LaPd6Ca4 (space group P-6m2), neutral Ca vacancy, Ca-rich; ML-PBEsol; defect formation energy: 2.35 eV
RaY2S4 (space group Pnma), neutral vacancy on the Ra sublattice, at the Ra-rich extreme; ML-r2SCAN+rVV10; defect formation energy: 7.36 eV
RuNbO4 (space group I41md), neutral O vacancy, O-rich; ML-r2SCAN; defect formation energy: 4.42 eV
Ca3CdS4 (space group P-43m), neutral vacancy on the S sublattice, at the S-rich extreme; ML-r2SCAN; defect formation energy: 3.95 eV
LaTaO4 (space group Pbca), neutral vacancy on the O sublattice, at the O-rich extreme; ML-r2SCAN+rVV10; defect formation energy: 6.32 eV
Tb2Au2In (space group P4/mbm), neutral vacancy on the Au sublattice, at the Au-rich extreme; ML-r2SCAN; defect formation energy: 1.75 eV
Mo3Co3C (space group Fd-3m), neutral Co vacancy, Co-rich; ML-r2SCAN; defect formation energy: 1.57 eV
Mg2Mn3LaS8 (space group C2/m), neutral Mg vacancy, Mg-rich; ML-r2SCAN; defect formation energy: 4.18 eV
VCo3 (space group Pm-3m), neutral vacancy on the Co sublattice, at the Co-rich extreme; ML-r2SCAN; defect formation energy: 2.08 eV
Pd2CuAu3 (space group Cmmm), neutral Au vacancy, Au-rich; ML-r2SCAN; defect formation energy: 1.05 eV
LiTi3CN3 (space group Pmmm), neutral vacancy on the N sublattice, at the N-rich extreme; ML-r2SCAN; defect formation energy: 1.90 eV
Y4As3Te (space group P63/mmc), neutral Y vacancy, Y-rich; ML-r2SCAN+rVV10; defect formation energy: 3.38 eV
ordered IrGa0.5Al0.5 (space group Fm-3m), neutral vacancy on the Al sublattice, at the Al-rich extreme; ML-r2SCAN; defect formation energy: 1.49 eV
Rh3PdSb2 (space group R-3), neutral Pd vacancy, Pd-rich; ML-r2SCAN; defect formation energy: 0.65 eV
SrRhO3 (space group I4/mcm), neutral vacancy on the Rh sublattice, at the Rh-rich extreme; ML-r2SCAN; defect formation energy: 3.37 eV
CaGa4O7 (space group C2/c), neutral vacancy on the O sublattice, at the O-rich extreme; ML-r2SCAN; defect formation energy: 4.07 eV
WMo2Ni3Pt3 (space group Pbcm), neutral vacancy on the Ni sublattice, at the Ni-rich extreme; ML-r2SCAN; defect formation energy: 1.86 eV
Lu2BeC2 (space group I4/mmm), neutral vacancy on the C sublattice, at the C-rich extreme; ML-r2SCAN; defect formation energy: 1.17 eV
Cu2WTe4 (space group I-42m), neutral vacancy on the Cu sublattice, at the Cu-rich extreme; ML-r2SCAN; defect formation energy: 1.08 eV
Nd4SmY3S8 (space group R-3m), neutral S vacancy, S-rich; ML-r2SCAN+rVV10; defect formation energy: 4.86 eV
Tc23N6 (space group Fm-3m), neutral vacancy on the Tc sublattice, at the Tc-rich extreme; ML-r2SCAN; defect formation energy: 0.62 eV
PrThRh2 (space group Amm2), neutral vacancy on the Pr sublattice, at the Pr-rich extreme; ML-r2SCAN; defect formation energy: 3.17 eV
Ge2PbSnSe4 (space group I-42m), neutral vacancy on the Se sublattice, at the Se-rich extreme; ML-r2SCAN; defect formation energy: 2.01 eV
Ca7Ni2Te2 (space group Imm2), neutral vacancy on the Ca sublattice, at the Ca-rich extreme; ML-r2SCAN; defect formation energy: 1.01 eV